These calculated values have been blurred a little, so none is exact.

Modelling H_i migration in TiO2 (titania) (P4_2/mnm, rutile, q = +1) (remark: The test that the top is a first-order saddle didn't settle) with approximate HSE06, one finds that the migration energy barrier along the [0 0 1] direction is 0.95 eV.
Modelling V_Cu-mediated Ni_Cu diffusion in Cu (copper) (Fm-3m, fcc) with approximate r²SCAN, one finds that the migration barrier for 3D percolation is 1.53 eV.
Note that the approximate r²SCAN energy barrier for migration within the (0 0 1) plane for Ag_i migration in BN (boron nitride) (P6_3/mmc, hexagonal, q = 0, unpaired electrons: 1) is about 0.6 eV.
Approximate r²SCAN predicts the migration energy barrier along the [0 1 0] direction for V_O-mediated N_O diffusion in ZrO2 (zirconium dioxide) (P2_1/c, monoclinic, q = -1) to be about 2.77 eV.
With approximate r²SCAN, the migration energy barrier along the [0 0 1] direction for V_Sn-mediated Ga_Sn diffusion in SnO2 (stannic oxide) (P4_2/mnm, rutile, q = -5) (remark: r2SCAN's barrier changed by -0.32 eV from the smaller supercell to the larger, so it may not be converged in the cell's size; The guest and the vacancy have formal charges of one sign, so they may repel, and be kept together only by the definition) is about 1.90 eV.
The approximate r²SCAN migration barrier for 3D percolation for V_Ga-mediated Ca_Ga diffusion in GaP (gallium(III) phosphide) (F-43m, zinc-blende, q = -4) (remark: The guest and the vacancy have formal charges of one sign, so they may repel, and be kept together only by the definition; The r2SCAN search in 216 sites also met a path whose top is at only about 1.9 eV) is about 2.4 eV.
When C_i migration in Al2O3 (aluminum oxide) (R-3c, corundum, q = +4) (remark: r2SCAN's barrier changed by +0.65 eV from the smaller supercell to the larger, so it may not be converged in the cell's size) is treated with approximate r²SCAN, the migration barrier for 3D percolation is 4.2 eV.
Q: What is the approximate r²SCAN migration barrier for 3D percolation for interstitial vanadium diffusion in SiC (silicon carbide) (F-43m, 3C, q = +2, unpaired electrons: 3) (remark: If the spin changes on the way, to 1 unpaired electrons, the barrier in r2SCAN could be as low as 2.49 eV; If the spin changes on the way, to 1 unpaired electrons, the barrier in HSE06 could be as low as 2.58 eV)? A: 3.3 eV.
According to approximate HSE06, the migration barrier for 3D percolation for Cu migration by the interstitial mechanism in GaSb (F-43m, zinc-blende, charge +1) equals about 0.17 eV.
